BiCuAs (Pnma)
functional: ML-DFT (r2SCAN)
plasma frequency: 3.96 eV

LaCo4Ni (P-6m2)
functional: ML-DFT (r2SCAN)
plasma frequency: 3.76 eV

Sr5Si2Bi2 (Cmce)
functional: ML-r2SCAN+rVV10
plasma frequency: 0.96 eV

La14TaSbS10 (P4/mmm)
functional: ML-DFT (r2SCAN)
plasma frequency: 2.79 eV

VPdCuP2 (P-4m2)
functional: ML-r2SCAN+rVV10
plasma frequency: 2.54 eV

Y4C2Se (R-3m)
functional: ML-r2SCAN+rVV10
plasma frequency: 2.06 eV

ZrPdAgAl (F-43m)
functional: ML-DFT (r2SCAN)
plasma frequency: 3.89 eV

Ba2Pt7As12 (P-6)
functional: ML-DFT (r2SCAN)
plasma frequency: 2.12 eV

VReHf2 (Amm2)
functional: ML-DFT (r2SCAN)
r2SCAN plasma frequency: 3.35 eV

K2Nb6P3S6 (Cm)
functional: ML-DFT (r2SCAN)
plasma frequency: 2.13 eV

Ce14Sn7WS29 (Fm-3m)
functional: ML-DFT (r2SCAN)
plasma frequency: 0.38 eV

Cu4Sb2F (I4/mmm)
functional: ML-r2SCAN+rVV10
plasma frequency: 4.78 eV

Sc4AlZnMo5N6 (P-6m2)
functional: ML-DFT (r2SCAN)
plasma frequency: 2.90 eV

ordered K4Pu3Hf0.5Zr0.5S8 (I4)
functional: ML-r2SCAN+rVV10
plasma frequency: 0.27 eV

Ca3MgAu4 (P4/mmm)
functional: ML-DFT (r2SCAN)
plasma frequency: 6.13 eV

Mn3Al6CrGa2Au24 (C2/m)
functional: ML-DFT (r2SCAN)
plasma frequency: 4.53 eV

Sc4NiPd3 (Im-3m)
functional: ML-DFT (r2SCAN)
plasma frequency: 6.04 eV

Sc3TiN4 (Cmmm)
functional: ML-DFT (r2SCAN)
plasma frequency: 4.74 eV

Pd7SnBi2As2 (I4/mmm)
functional: ML-DFT (r2SCAN)
plasma frequency: 4.50 eV

Sc2ZnSn (Cmmm)
functional: ML-DFT (r2SCAN)
plasma frequency: 3.56 eV

Ga8Sn12Rh5 (Amm2)
functional: ML-DFT (r2SCAN)
plasma frequency: 3.07 eV

Sr3Pt8Cu (R3m)
functional: ML-DFT (r2SCAN)
plasma frequency: 4.07 eV

Cr4Sn3Sb (Pm)
functional: ML-DFT (r2SCAN)
plasma frequency: 2.53 eV

Zr2NbCu2 (P4/mbm)
functional: ML-DFT (r2SCAN)
plasma frequency: 3.26 eV